Approximate values: calculated results with some random noise added.

With approximate r²SCAN, the E(0/2−) - E_VBM for a nearest-neighbor H_i–Si_Al pair in theta-Al2O3 (remark: at or just beyond a band edge in HSE06) is 5.79 eV.
The shift in band alignment of In0.5Ga0.5As with respect to InP for Fe in place of Ga or In at the interface of In0.5Ga0.5As on InP(001) (1.43×10¹⁴ per cm²), according to approximate r²SCAN, is -0.03 eV.
The approximate r²SCAN+rVV10 with HSE06 band edges functional places the barrier height for electrons going from the substrate to the film for cubic Y3Al5O12(110)/tetragonal GeO2(100) at 4.6 eV.
When P_As at the In0.5Al0.5As/In0.5Ga0.5As(001) interface (1.44×10¹⁴ atoms/cm²) is treated with approximate r²SCAN, the dopant energy at the interface relative to that in bulk In0.5Al0.5As is about 0.1 eV.
The barrier height for holes going from InAs to GaSb obtained with approximate HSE06 for the interface of InAs grown on (001) GaSb is -0.56 eV.
